Estimates from a network trained on simulations for known or invented materials:

[ML-DFT (r2SCAN)] Pr3Ge2Te8Br (C2/c, #15), (20-1) facet (remark: 4f levels left out): IP = 5.48 eV
[ML-DFT (r2SCAN)] CaYAgHgO4 (P2/m, #10), (111) facet: IP = 5.22 eV
[ML-DFT (r2SCAN)] Ba3Ge2Se6 (R-3c, #167), (01-12) facet: IP = 4.73 eV
[ML-DFT (r2SCAN)] AgHgInSe3 (Cm, #8), (001) facet: IP = 5.51 eV
[ML-r²SCAN+U] Hg3V2O8 (Cmce, #64), (130) facet: IP = 7.15 eV
[ML-r²SCAN+rVV10] CuAlSeS (Cc, #9), (010) facet: IP = 5.58 eV
[ML-r²SCAN+rVV10] ZrGe2O6 (C2/c, #15), (110) facet: IP = 7.80 eV
[ML-DFT (r2SCAN)] NaCu3BeSi2SeS6 (Cc, #9), (010) facet: IP = 4.90 eV